S1 Te1 Zn2 in P6̄m2 was studied in ML-HSE06 hybrid DFT, where its estimated E_g equals 0.89 eV.
Within ML-r2SCAN meta-GGA, La2 Na2 O6 Pt1 in C2 is found to have an estimated E_g of 2.54 eV.
Cu5Sb2O2(AsO4)4 in R-3 was studied in ML-r²SCAN+U, where its CBM effective mass equals 4.6 mₑ.
Within ML-r²SCAN+rVV10 with HSE06 band edges, R-3m Sr3V2O8(0001) on P-6m2 GaSe(0001) is found to have a hole barrier from Sr₃V₂O₈ into GaSe of -0.25 eV.
UPt2Si in Pnma was studied in ML-r2SCAN meta-GGA, where its enthalpy of formation equals -0.93 eV per atom.
Within ML-r²SCAN+rVV10, amorphous Al73Sr27 oxide (remark: a learned potential made the glass) is found to have a density (d) of 3.43 g cm⁻³.
Within ML-r²SCAN+U, Na2 O10 Sc5 in P1̄ is found to have a modulus of rigidity of 43.2 GPa.
Within ML-DFT (PBEsol), Bi5 Pb2 Ta3 Y5 in P4/nmm is found to have an enthalpy of formation of -0.47 eV per atom.